Estimates for ideal, clean interfaces

Q: What does ML-predicted r²SCAN+rVV10 give for rhombohedral CuRhO₂(112̄0) covered by tetragonal AgGaS₂(103)?
A: The work of separation per unit area is 1.47 J/m2.

Q: What does ML-predicted r²SCAN+rVV10 give for rhombohedral Bi₂Te₂Se(0001) covered by cubic PtIn₂(111) (remark: this method failed a lab check: work of separation)?
A: The work of separation per unit area is 0.58 J/m2.

Task: estimate the ML-predicted r²SCAN+rVV10 result for a Pd(001)/α-MoB-type WB(112) stack (remark: this method has passed no lab check, and failed one on pairs that react).
Answer: interface separation energy 4.17 J/m2

Q: What does ML-predicted r²SCAN+rVV10 give for Fm-3m GeTe(110) on I4/mmm Tb2O2Te(103)?
A: The work of separation per unit area is 0.58 J/m2.

Task: estimate the ML-predicted r²SCAN+rVV10 result for tetragonal MnIr(110) covered by tetragonal Nb₅Te₄(110).
Answer: work of separation per unit area 2.12 J/m2

Task: estimate the ML-predicted r²SCAN+rVV10 result for rhombohedral TeO₃(011̄2) covered by monoclinic Pd₇Se₂(100) (remark: this method failed a lab check: work of separation).
Answer: work of separation per unit area 2.27 J/m2

Q: What does ML-predicted r²SCAN+rVV10 give for Fm-3m Rh(110) on Cmc21 ZrGeTe4(010) (remark: this method failed a lab check: work of separation)?
A: The work of separation per unit area is 1.81 J/m2.

Task: estimate the ML-predicted r²SCAN+rVV10 result for cubic Ac(111) covered by cubic LaMg₃(110).
Answer: work of separation per unit area 1.49 J/m2

Task: estimate the ML-predicted r²SCAN+rVV10 result for orthorhombic LaAsTe(101) covered by monoclinic BiSe₂(101̄).
Answer: work of separation per unit area 1.34 J/m2

Task: estimate the ML-predicted r²SCAN+rVV10 result for tetragonal Mo₂N(100) covered by hexagonal YSi₂(101̄0).
Answer: work of separation per unit area 3.38 J/m2

Q: What does ML-predicted r²SCAN+rVV10 give for trigonal TiSe₂(0001) covered by cubic Cr(110)?
A: The work of separation per unit area is 1.95 J/m2.

Q: What does ML-predicted r²SCAN+rVV10 give for cubic CaTe(100) covered by rhombohedral Mo₃Te₄(101̄1) (remark: this method failed a lab check: work of separation)?
A: The work of separation per unit area is 0.4 J/m2.